Estimated by a model fitted to DFT

* CuAu(101) in contact with lithium niobate-type LiTaO3(11−20): estimated r2SCAN+rVV10 (remark: this method failed a lab check: a work of adhesion's change between two substrates) reversible work per unit area to separate the interface into two free surfaces 1.12 J/m^2
* L12 VIr3(100)/B2 TiRe(100) interface: estimated r2SCAN+rVV10 work per unit area to separate the interface into two free surfaces 6.05 J/m^2
* orthorhombic CaTi2O4(021)/α-Al(110) interface: estimated r2SCAN+rVV10 work per unit area to separate the interface into two free surfaces 2.59 J/m^2
* hexagonal Zn(0001)/rhombohedral BaSiF6(11-20) interface: estimated r2SCAN+rVV10 (remark: this method failed a lab check: work of separation) work per unit area to separate the interface into two free surfaces 0.26 J/m^2
* Cmcm ScSi(001) on Fd-3m LuRh2(111): estimated r2SCAN+rVV10 work per unit area to separate the interface into two free surfaces 3.87 J/m^2
* β′-NbRu(101)/hexagonal ZrB2(0001) interface: estimated r2SCAN+rVV10 work per unit area to separate the interface into two free surfaces 5.46 J/m^2
* P42/mnm MoO2(101) on Im-3m Fe(110): estimated r2SCAN+rVV10 work per unit area to separate the interface into two free surfaces 2.79 J/m^2
* Au(001) on Ni2Si(100) (Co2Si structure): estimated r2SCAN+rVV10 (remark: this method has passed no lab check, and failed one on pairs that react) reversible work per unit area to separate the interface into two free surfaces 2.68 J/m^2
* cubic Nb3Ge(111)/tetragonal PdHg(110) interface: estimated r2SCAN+rVV10 work per unit area to separate the interface into two free surfaces 2.82 J/m^2
* rhombohedral Ni3S2(10-11)/orthorhombic FeAl3Si2(001) interface: estimated r2SCAN+rVV10 work per unit area to separate the interface into two free surfaces 2.12 J/m^2
* hexagonal TiB2(10-11)/cubic Mo3Ga(110) interface: estimated r2SCAN+rVV10 work per unit area to separate the interface into two free surfaces 4.56 J/m^2
* cubic Ca(111)/cubic LaB6(111) interface: estimated r2SCAN+rVV10 work per unit area to separate the interface into two free surfaces 1.61 J/m^2
* P63/mmc Ru(10-10) on I4/mmm MoSi2(101): estimated r2SCAN+rVV10 work per unit area to separate the interface into two free surfaces 5.16 J/m^2
* hexagonal Be(0001)/C15 YRh2(111) interface: estimated r2SCAN+rVV10 work per unit area to separate the interface into two free surfaces 3.12 J/m^2
* orthorhombic YSi(001)/trigonal CaCd2Sb2(0001) interface: estimated r2SCAN+rVV10 (remark: this method failed a lab check: work of separation) work per unit area to separate the interface into two free surfaces 1.35 J/m^2
* Pm-3m ScPd3(111) on Pm-3m VIr3(110): estimated r2SCAN+rVV10 work per unit area to separate the interface into two free surfaces 4.04 J/m^2
* P6222 TaGe2(0001) on P-3m1 SrMg2Bi2(10-11): estimated r2SCAN+rVV10 (remark: this method failed a lab check: work of separation) work per unit area to separate the interface into two free surfaces 1.32 J/m^2
* cubic K2SnCl6(100)/cubic SrO(100) interface: estimated r2SCAN+rVV10 work per unit area to separate the interface into two free surfaces 0.28 J/m^2
* orthorhombic PtGe2(101)/D03 LaMg3(111) interface: estimated r2SCAN+rVV10 work per unit area to separate the interface into two free surfaces 2.58 J/m^2
* trigonal CaMg2N2(0001)/cubic SrS(100) interface: estimated r2SCAN+rVV10 work per unit area to separate the interface into two free surfaces 0.56 J/m^2
* cubic Laves phase ScNi2(111)/bcc Li(100) interface: estimated r2SCAN+rVV10 work per unit area to separate the interface into two free surfaces 2.11 J/m^2
* Pm-3n Mo3Ga(110) on Im-3m Fe(110): estimated r2SCAN+rVV10 work per unit area to separate the interface into two free surfaces 4.92 J/m^2
* hexagonal WC(10-10)/orthorhombic SrSi6N8(010) interface: estimated r2SCAN+rVV10 (remark: this method failed a lab check: work of separation) work per unit area to separate the interface into two free surfaces 2.26 J/m^2
* hexagonal Re(10-11)/orthorhombic ZrGeTe4(010) interface: estimated r2SCAN+rVV10 (remark: this method failed a lab check: work of separation) work per unit area to separate the interface into two free surfaces 2.3 J/m^2
* hexagonal Ti2AlC(0001)/cubic LaNi2(111) interface: estimated r2SCAN+rVV10 work per unit area to separate the interface into two free surfaces 2.91 J/m^2
* R-3m CuGaO2(01-12) on Fm-3m BaSe(100): estimated r2SCAN+rVV10 work per unit area to separate the interface into two free surfaces 0.6 J/m^2
* Pm-3m ErMg(111) on P-3m1 TiSe2(0001): estimated r2SCAN+rVV10 work per unit area to separate the interface into two free surfaces 2.48 J/m^2
* rhombohedral Ge4As2Te7(0001)/orthorhombic Rb2PtS2(011) interface: estimated r2SCAN+rVV10 work per unit area to separate the interface into two free surfaces 0.31 J/m^2
* P63/mmc Ru(0001) on Fm-3m ScS(100): estimated r2SCAN+rVV10 work per unit area to separate the interface into two free surfaces 2.46 J/m^2
* face-centered cubic Ni(111)/CsCl-type PrCd(100) interface: estimated r2SCAN+rVV10 work per unit area to separate the interface into two free surfaces 3.47 J/m^2
* face-centered cubic Ag(111)/tetragonal MoSi2(110) interface: estimated r2SCAN+rVV10 work per unit area to separate the interface into two free surfaces 2.27 J/m^2
* orthorhombic TiGe2(111)/fcc Cu(100) interface: estimated r2SCAN+rVV10 work per unit area to separate the interface into two free surfaces 2.69 J/m^2